Estimated by a model fitted to DFT

## Cr(110) on La2SiO5(−101) (X1 oxyorthosilicate structure)
ML-predicted r²SCAN+rVV10 results
remark: this method failed a lab check: a work of adhesion's change between two substrates
work of separation: 1.46 J m⁻²

## CoPt(001)/CdSiAs$_2$(110) interface
ML-predicted r²SCAN+rVV10 results
remark: this method failed a lab check: work of separation
work of separation: 3.06 J m⁻²

## Mo$_2$B(101)/FePt(001) interface
ML-predicted r²SCAN+rVV10 results
work of separation: 5.13 J m⁻²

## molybdenum disilicide-structured WSi$_2$(001) with a Ru(0001) overlayer
ML-predicted r²SCAN+rVV10 results
remark: this method has passed no lab check, and failed one on pairs that react
work of separation: 4.63 J m⁻²